Crystal & Functional & Specific interfacial energy [J m-2] \\
\hline
Ca$_5$Si$_3$/InGaAs$_2$(001) Schottky contact & ML-DFT (r2SCAN) & -0.96 \\
TiAl$_2$/c-BN(110) Schottky contact & ML-DFT (r2SCAN) & 3.06 \\
lead/zinc oxide (000$\bar{1}$) Schottky contact & ML-DFT (r2SCAN) & 0.80 \\
BeCo on 4H-SiC(0001) & ML-DFT (r2SCAN) & 1.08 \\
MgIr$_2$/gallium antimonide (100) Schottky contact & ML-DFT (r2SCAN) & 0.56 \\
PdZn on diamond(110) & ML-DFT (r2SCAN) & 4.82 \\
Sc$_3$Si$_5$/6H-SiC(0001) Schottky contact & ML-DFT (r2SCAN) & 1.34 \\
LaCu$_2$/aluminum phosphide (110) Schottky contact & ML-DFT (r2SCAN) & -0.52 \\
Mg2Er on SiGe(110) & ML-DFT (r2SCAN) & -0.60 \\
lanthanum monosilicide/aluminum antimonide (001) Schottky contact & ML-DFT (r2SCAN) & -0.24 \\
Er3Si5 on AlAs(001) & ML-DFT (r2SCAN) & 0.15 \\
calcium/c-BN(001) Schottky contact & ML-DFT (r2SCAN) & 2.36 \\
nickel germanide/cadmium sulfide (10$\bar{1}$0) Schottky contact & ML-DFT (r2SCAN) & 1.17 \\
diplatinum silicide/4H-SiC(000$\bar{1}$) Schottky contact & ML-DFT (r2SCAN) & 1.35 \\
ruthenium diboride/O-terminated diamond(100) Schottky contact & ML-DFT (r2SCAN) & -1.28 \\
tantalum digermanide/3C-SiC(110) Schottky contact & ML-DFT (r2SCAN) & 2.52 \\